NiIrPd4Pt3 in F-43m by ML-r2SCAN meta-GGA → mean linear CTE at 300 K 11 ×10⁻⁶ K⁻¹
Pm-3m CuAu3(111) on F-43m CuBr(110) by ML-r2SCAN+rVV10 with HSE06 band edges (remark: this method failed a lab check) → Schottky barrier height for electrons 1.4 eV
Pd<sub>5</sub>In in Cmmm, orthorhombic by ML-r2SCAN meta-GGA → ω<sub>p</sub> 4.8 eV
amorphous Si<sub>0.37</sub>Al<sub>0.29</sub>Sr<sub>0.27</sub>Ti<sub>0.07</sub>O<sub>1.212</sub>N<sub>0.248</sub> by ML-r2SCAN meta-GGA (remark: a learned potential made the glass) → predicted bandgap with tail states 3.0 eV
NaTi<sub>2</sub>O<sub>4</sub> in Fd-3m, cubic by ML-r2SCAN meta-GGA → predicted VBM–CBM gap 0.0 eV
WOBr<sub>2</sub> in P4<sub>2</sub>/mmc, tetragonal by ML-r2SCAN+rVV10 → ΔE<sub>f</sub> -1.1 eV/atom
BaTeO<sub>3</sub> in R-3m, rhombohedral, neutral oxygen vacancy (V<sub>O</sub>), O-rich chemical potentials by ML-r2SCAN+U → E<sub>f</sub> 2.9 eV
LiIn2S3Br in R-3m, (02-21) surface, from the bulk band edges by ML-r2SCAN meta-GGA → ionisation energy 6.9 eV
CdAlPSe in R3m by ML-r2SCAN+rVV10 (remark: without LO-TO splitting) → highest Γ-point phonon frequency 413 1/cm
ZnGeSb2 in I-42d, (110) surface by ML-GGA-PBEsol → E<sub>surf</sub> 0.6 J/m²
Ca3Pd2Au in Cmmm by ML-r2SCAN meta-GGA → ω<sub>p</sub> 5.2 eV
V<sub>2</sub>AlC/ZnSe(110) Schottky contact by ML-r2SCAN meta-GGA → specific interfacial energy 0.5 J/m²
amorphous 50.9TiO<sub>2</sub>·24.2Al<sub>2</sub>O<sub>3</sub>·24.8PbO by ML-r2SCAN meta-GGA (remark: a learned potential made the glass) → static relative permittivity 18
Cu<sub>2</sub>HfCl<sub>6</sub> in C2/m, monoclinic by ML-r2SCAN meta-GGA → electronic dielectric permittivity ε<sub>el</sub> (r2SCAN meta-GGA) 3.8
BaSr<sub>2</sub>Zn in I4/mmm, tetragonal by ML-r2SCAN meta-GGA → ω<sub>p</sub> 2.6 eV
SeCrTiO<sub>6</sub> in P6<sub>3</sub>/mmc, hexagonal by ML-r2SCAN+U and HSE06 → optical permittivity ε<sub>opt</sub> 5.3
Zn<sub>2</sub>As<sub>2</sub>O<sub>7</sub> in C2/m, monoclinic, (110)-oriented surface by ML-r2SCAN meta-GGA → ionisation energy 7.9 eV
Ca(001) on Sr-ended SrHfO3(101) (orthorhombic perovskite structure) by ML-r2SCAN+rVV10 with HSE06 band edges → Schottky barrier height for electrons 1.1 eV
AlN(11-20) [P6<sub>3</sub>mc] covered by GaSe(0001) [P-6m2] by ML-r2SCAN+rVV10 with HSE06 band edges → valence band discontinuity ΔE<sub>v</sub> (positive if higher in GaSe) 1.2 eV
amorphous Ge<sub>22</sub>Sb<sub>27</sub>Te<sub>16</sub>S<sub>35</sub> by ML-r2SCAN+rVV10 (remark: a learned potential made the glass) → ΔE<sub>form</sub> -0.1 eV/atom
Ir<sub>2</sub>W<sub>3</sub>Si<sub>4</sub> in P2<sub>1</sub>/c, monoclinic by ML-r2SCAN meta-GGA → ΔE<sub>f</sub> -0.3 eV/atom
PdCrCaO<sub>6</sub> in P4<sub>2</sub>nm, tetragonal by ML-HSE06 hybrid DFT → predicted VBM–CBM gap 1.4 eV
amorphous Si<sub>0.62</sub>Y<sub>0.28</sub>La<sub>0.1</sub>O<sub>0.982</sub>N<sub>0.552</sub> by an ML model of a learned potential → density ρ 3.9 g/cm^3
ScMoC<sub>2</sub> in R-3m, rhombohedral by ML-r2SCAN meta-GGA → modulus of rigidity (G) 176 GPa